Properties predicted by machine learning for known or invented materials (not simulated directly)

When AgSr₂AuF₈ in P-1 is calculated with ML-r2SCAN+rVV10, the hole effective mass is 10.1 m_0.
We ran ML-r²SCAN on the (001) face of La₂Sc₃Ni₅ in Pmmn and found that its H adsorption energy (r2SCAN) is -0.79 eV.
We ran ML-r²SCAN on a-Zn-Ga-O (cation ratio Zn:Ga = 82:18) (remark: a learned potential made the glass) and found that its total dielectric constant (electronic + ionic) is 12.0.
When RuOs2IrB6 in P3m1 is calculated with ML-r²SCAN, the E_form is -0.24 eV per atom.
We ran ML-r²SCAN on the (01-13) face of Hf₅Ta₄O₅N₄ in P-3m1 and found that its WF is 3.38 eV.
When palladium dissolved at low concentration in fcc Mo is calculated with ML-r²SCAN, the ΔH_sol (elemental solute reference) is 0.81 eV.
When BiRh₆Si₃As in P-6m2 is calculated with ML-r2SCAN, quasi-harmonic to first order, the αV/3 at room temperature (r2SCAN) is 9.6 ×10⁻⁶ K⁻¹.
We ran ML-r2SCAN+rVV10 on the (013) face of SiH₃C₂O₃F₉ in P2₁/m and found that its ionization potential (IP) is 9.27 eV.